A fitted model's guesses for materials that may not exist:

* Sr$_2$Zr$_2$Cu$_3$Sn$_2$Ru (P3m1): ML-r²SCAN ħω_p (max) 2.83 eV
* CaGaZnIn (C2/m): ML-r²SCAN ħω_p (max) 4.61 eV